## LiMg8Mn2ScZr3O15 (space group P1)
ML-r2SCAN+U results
bulk modulus: 153 GPa